Machine-learning estimates for materials that may not exist (not simulated directly).

[ML-r2SCAN+rVV10] cesium silver gallium chloride (CsAgGa2Cl8) (space group P-3, trigonal): hole mass = 8.3 m_e
[ML-r²SCAN] barium niobium bismuth oxide (Ba14Nb7Bi3O36) (space group R3c, rhombohedral): hole mass = 5.1 m_e
[ML-r2SCAN+rVV10] rubidium potassium thallium chloride (RbK2TlCl4) (space group P2/m, monoclinic): hole mass = 3.5 m_e
[ML-r2SCAN+U] F3 O1 W1 (space group C2/m, monoclinic): hole mass = 2.83 m_e
[ML-r²SCAN] potassium lead oxide (K2PbO3) (space group P21/c, monoclinic): hole mass = 10.1 m_e
[ML-r2SCAN+rVV10] KSrTiTaO6 (space group Cm): hole mass = 2.29 m_e
[ML-r²SCAN] holmium vanadium nickel oxide (HoV7Ni3O22) (space group R3, rhombohedral): hole mass = 12.6 m_e
[ML-r²SCAN] Rb4MgCdSn2 intermetallic (space group C2/m, monoclinic): hole mass = 1.34 m_e
[ML-r2SCAN, averaged at 300 K, over all directions] Br4 F2 Ir1 K2 (space group C2/m, monoclinic): mean hole mass = 2.57 mₑ
[ML-r2SCAN+rVV10] calcium mercury fluoride (CaHg3F8) (space group P-62m, hexagonal): hole mass = 6.2 m_e
[ML-r2SCAN+rVV10] Sr2BiSe2ClF2 (space group P4/nmm): hole mass = 0.48 m_e
[ML-r2SCAN+rVV10] C22H22FeP4O6 (space group P-1, triclinic): hole mass = 31.3 m_e